To the reader: each result here is what a machine-learned model estimates the named functional would give, not a calculation or measurement. Some random noise has been added.

Note on the NiAl(110)/Si-ended CoSi(111) (FeSi structure) interface with 12.8 atoms/nm² of O (remark: this method has passed no lab check, and failed one on pairs that react): relaxed interfacial work of separation with estimated r2SCAN+rVV10 is 1.1 J/m2.
We report the estimated HSE06 defect-pair binding energy for Se at a site normally held by N as a nearest neighbour of a single W interstitial in bulk hexagonal BN (remark: all defects neutral) as 0.7 eV.
For the 1NN complex of substitutional Br on the Se site with interstitial C in zinc-blende ZnSe, estimated HSE06 gives the complex binding energy (sum of the two neutral formation energies minus that of the neutral pair) as 1.22 eV.
Modelling a film of Cu(111) on rhombohedral trifluoride-type AlF3(01-12) with 11.1 atoms/nm² of P at the interface (remark: not checked against measurements) with estimated r2SCAN, one finds that the relaxed separation work (lower of the values for leaving the impurity on the film or on the substrate) is about 0.3 J/m2.
Within estimated r2SCAN+rVV10, the relaxed work of separation (impurity left on the energetically preferred surface) for Cu(111) bonded to monoclinic tungsten trioxide-type WO3(010) with F impurities at 9.0e14 cm⁻² in between (remark: this method failed a lab check: a work of adhesion's change between two substrates) comes to about 0.83 J/m².
The pairwise binding energy that estimated HSE06 assigns to the nearest-neighbour pair of the Ti-on-Cd substitution and Co at a site normally held by Cd in zinc-blende CdTe (remark: all defects neutral) is 0.76 eV.
For Ge containing one W atom in an interstitial position attached to a cluster of two N substituted next to a vacancy (remark: all defects neutral), the estimated HSE06 binding energy of the added interstitial is about 4.7 eV.
The estimated r2SCAN+rVV10 prediction for the separation energy per unit area (after relaxation, impurity kept on the side that minimizes the energy) of an interface holding Si at a coverage of 1/4 ML between In(101) and La-ended La2SiO5(010) (X1 oxyorthosilicate structure) (remark: this method failed a lab check: a work of adhesion's change between two substrates) is 1.0 J/m2.
The estimated r2SCAN result for the interface segregation energy (referenced to the dopant inside the semiconductor, negative if the best interface site attracts it) of V3Ge on Ge(110) with As substituting for Ge at the interface (remark: an idealized interface) is -1.6 eV.
The neutral-pair binding energy for the nearest-neighbour configuration of a vacancy left by a missing Zn atom and a single P atom replacing Zn in ZnS, according to estimated HSE06, is 4.2 eV.
For a system consisting of the V_N defect and Y at a site normally held by Si in adjacent positions in the Si3N4 lattice, the estimated HSE06 pair stabilization energy (energy saved by combining two neutral defects into a neutral complex) is 5.52 eV.
Evaluating the work of separation (relaxed, with the impurity staying on whichever surface gives the lower energy) for the In(101)/TiN(110) (rock salt structure) interface after the addition of O at a dose of 1.3e15 cm^-2 (remark: this method has passed no lab check, and failed one on pairs that react) with estimated r2SCAN+rVV10 gives about 1.1 J/m2.
Estimated HSE06 | an interstitial O atom added to the vacancy-dopant cluster Sb3V in Ge | interstitial trapping energy (energy before capture minus energy after, neutral charge states throughout) | about 0.7 eV
